Machine-learning estimates, not calculations

{"formula": "PtSi(101)/Rb₂O(111) interface", "xc": "ML-predicted r2SCAN+rVV10", "remark": "this method failed a lab check: work of separation", "work of separation [J/m²]": 0.68}
{"formula": "SrBi₂Ta₂O₉(100)/CaO(100) interface", "xc": "ML-predicted r2SCAN+rVV10", "work of separation [J/m²]": 1.21}
{"formula": "AlN(101̄0)/Ba₂TiO₄(001) interface", "xc": "ML-predicted r2SCAN+rVV10", "work of separation [J/m²]": 1.22}
{"formula": "Ta₂Si(101)/In₄Se₃(010) interface", "xc": "ML-predicted r2SCAN+rVV10", "remark": "this method failed a lab check: work of separation", "work of separation [J/m²]": 1.57}
{"formula": "Cmcm CaTi2O4(001) on P6/mmm TaB2(10-12)", "xc": "ML-predicted r2SCAN+rVV10", "work of separation [J/m²]": 2.03}
{"formula": "Co₂B(101)/BaPbO₃(110) interface", "xc": "ML-predicted r2SCAN+rVV10", "remark": "this method failed a lab check: work of separation", "work of separation [J/m²]": 2.42}
{"formula": "I41/amd MoB(001) on F-43m BeSe(100)", "xc": "ML-predicted r2SCAN+rVV10", "remark": "this method failed a lab check: work of separation", "work of separation [J/m²]": 1.3}
{"formula": "Ag(001) on ScPO4(100) (zircon structure)", "xc": "ML-predicted r2SCAN+rVV10", "remark": "this method failed a lab check: a work of adhesion's change between two substrates", "work of separation [J/m²]": 0.59}
{"formula": "Mg₂PN₃(100)/PdF₄(010) interface", "xc": "ML-predicted r2SCAN+rVV10", "work of separation [J/m²]": 2.96}
{"formula": "K₃Bi(0001)/PbF₂(111) interface", "xc": "ML-predicted r2SCAN+rVV10", "work of separation [J/m²]": 0.37}
{"formula": "ScB₁₂(100)/orthorhombic BiVO₄(010) interface", "xc": "ML-predicted r2SCAN+rVV10", "remark": "this method failed a lab check: work of separation", "work of separation [J/m²]": 1.8}
{"formula": "Bi₂SiO₅(110)/InF₃(101̄4) interface", "xc": "ML-predicted r2SCAN+rVV10", "work of separation [J/m²]": 1.79}